Machine-learning estimates, not calculations

## m-HfO2, complex of a vacant O site and interstitial N
ML-HSE06 results
complex binding energy for total charge -1: 3.81 eV

## ZrSiO4 (space group I41/amd), In migration by the interstitial mechanism, zircon-type, charge +3
ML-predicted HSE06 results
migration barrier: 0.43 eV

## α-Al2O3, Cu_i-Cu_i complex
ML-predicted HSE06 results
binding energy (attraction positive) for Cu_i(-1) + Cu_i(-1) → Cu_i–Cu_i(-2): 0.74 eV

## bixbyite In2O3, Zn substituting for In with a single Sc atom replacing In as its nearest neighbour
ML-HSE06 results
reaction energy gain for Sc_In(0) + Zn_In(+1) → Sc_In–Zn_In(+1): 0.36 eV

## zinc-blende GaAs (space group F-43m), Cl-on-As substitution immediately neighbouring the Mg_Ga substitutional defect
estimated HSE06 results
binding energy associated with Cl_As(0) + Mg_Ga(-1) → Cl_As–Mg_Ga(-1): 0.76 eV

## alpha-quartz SiO2, As_O-V_O complex
ML-estimated HSE06 results
remark: shallow levels aren't counted
ε(+2/+1) above the valence band maximum: 1.35 eV

## ZrO2 (space group P42/nmc), Sc_Zr–V_Zr complex [-5], tetragonal
ML-predicted HSE06 results
kinetic barrier to long-range diffusion: 3 eV

## wurtzite ZnO, extra, interstitial copper atom beside a gallium atom occupying a zinc site
ML-estimated HSE06 results
binding energy (attraction positive) for Ga_Zn(+1) + Cu_i(+1) → Ga_Zn–Cu_i(+2): -0.53 eV

## rutile SnO2, nearest-neighbour configuration of one As atom in place of a host O atom and interstitial Cr
surrogate HSE06 results
binding energy with the Fermi level at the conduction band's bottom: 1 eV

## β-Ga2O3, La_Ga substitutional defect as a nearest neighbour of Ge substituting for Ga
ML-estimated HSE06 results
remark: shallow levels aren't counted
E_C − ε(+2/+1): 3.86 eV

## 4H-SiC, first-neighbour pair formed by Bi on the Si sublattice and the Al-on-C substitution
estimated HSE06 results
remark: shallow levels aren't counted
transition level above valence band (+1/0): 0.98 eV

## diamond cubic Si, Se on the Si sublattice and an extra F atom between lattice sites side by side
ML-estimated HSE06 results
binding energy (positive if they attract) (Fermi level at the valence band's top): 0.05 eV

## zinc-blende CdTe, B occupying one Cd site with substitutional Br on the Te site as its nearest neighbour
ML-estimated HSE06 results
remark: shallow levels aren't counted
+2/+1 level relative to the VBM: 1.33 eV

## 2H-MoS2 (space group P63/mmc), vacancy of Mo next to interstitial vanadium (V, which isn't a vacancy)
ML-predicted HSE06 results
binding energy (positive if they attract) (between neutral defects): 4.12 eV

## wurtzite GaN (space group P63mc), Se on N's site next to W on Ga's site
ML-HSE06 results
remark: shallow levels aren't counted
transition level for +3/+2 relative to the VBM: 1.13 eV

## β-Si3N4 (space group P63/m), N monovacancy next to the K_i defect
ML-HSE06 results
association energy for v_N(-1) + K_i(+1) → v_N–K_i(0): 2.1 eV